Compound	Symmetry	Theory	Interband ε$_2$ at 1.5 eV
Ba$_3$NC	Pm$\bar{3}$m	ML-r2SCAN	4.54
Ti$_3$Fe$_2$	P4/mmm	ML-r2SCAN	27.7